Estimates, from a fitted model

ML-estimated Debye temperature θ_D [K]:
ZrP$_{1.51}$S$_{0.49}$ (space group No. 129), 478
Ba2GeSn3, 211
LaCu$_{0.4}$Te$_{1.5}$Se$_{0.5}$, 217
AgAl$_{11}$O$_{17}$, 722
SrZr4V2RuO5, 424
Sr$_{1.25}$Ba$_{3.75}$Al$_{4}$Bi$_{5}$, 173
YPt$_{20}$Cr$_{2}$, 255
ZnRhTa (space group No. 216), 300
TaW2, 326
Co$_{0.5}$Fe$_{0.5}$As$_{2.92}$ (space group No. 204), 406
RuTi$_{2}$O, 442
In$_{2}$Zr$_{2}$Mg, 295
Er1 Fe1 Pt5, 271
CuIr$_{2}$Te$_{3.81}$S$_{0.19}$, 159
Lu(BiMn)2, 179
TlNi$_{5}$P, 325
NiTiP (space group No. 189), 503
SmGaO3, 513
Al$_{2}$Sr$_{2}$Sb$_{2}$OF$_{2}$, 266
Ti$_{3}$Al$_{0.81}$Ga$_{0.19}$C$_{2}$, 741
KP$_{3}$O$_{5}$, 298
LuGe$_{2}$, 284
PdSrF, 265
Ca$_{2}$Sr$_{12}$P$_{7}$, 249